# Approximate values from a learned model for possibly hypothetical materials (not first-principles results)

Compound	Space group	Case	Method	Remark	Result
monoclinic Sb2AsS2(20-1) on a tetragonal SrBr2(001) substrate	-	-	ML-r2SCAN+rVV10 with HSE06 band edges	-	VBM of the film relative to the substrate 2.38 eV
Sc5SiAgTeS9	P-1, #2	-	ML-r2SCAN meta-GGA	-	K0 50.9 GPa
K9Ti5ON9	Ima2, #46	-	ML-r2SCAN meta-GGA	-	conduction-band effective mass 1.67 m_e
Pd9In2Te	P4/mmm	-	ML-r2SCAN meta-GGA	-	plasma frequency ωp 2.84 eV
PdPt4	P42/m	-	ML-r2SCAN meta-GGA	-	ΔEf -0.01 eV atom⁻¹
(0001) CaLa3Y3In5Sb6Pd12 surface	P-3m1, #164	-	ML-r2SCAN meta-GGA	-	surface energy 0.81 J/m^2
copper germanium sulfide	Cc, #9	interstitial phosphorus	an ML model of the study of a defect (r2SCAN, against HSE06's band edges)	further charges may be stable	formation energy of the defect with the Fermi level at mid-gap, under growth conditions that favour it 2.91 eV
KGdCuWO6	P21, #4	-	ML-r2SCAN meta-GGA	-	predicted energy gap 1.24 eV
ZnRuSbO6	P42nm	-	ML-r2SCAN meta-GGA	-	static relative permittivity 20.1
MnCrTiO6	P42nm, #102	-	ML-r2SCAN+U	-	hole effective mass 2.73 m_e
YMgNp2MoO10	P-4	-	ML-r2SCAN+U	without LO-TO splitting	top zone-centre optical mode 759 cm-1
Na2SbBr5	P-1, #2	-	ML-HSE06 hybrid DFT	-	electronic contribution to the dielectric constant 3.71
Mn2AgAsPtO8	P1, #1	-	ML-HSE06 hybrid DFT	-	predicted energy gap 1.73 eV
(01-18) Mg5SSe4 surface	R3m, #160	-	ML-r2SCAN+rVV10	-	surface energy 0.65 J/m^2
Ag2HgGeTe4	I-42m	(112) surface	ML-RPBE	-	DFT-RPBE adsorption energy E_ads of H 0.08 eV
(11-20) hafnium surface	P63/mmc, #194	-	ML-r2SCAN+rVV10	-	work function Φ 3.39 eV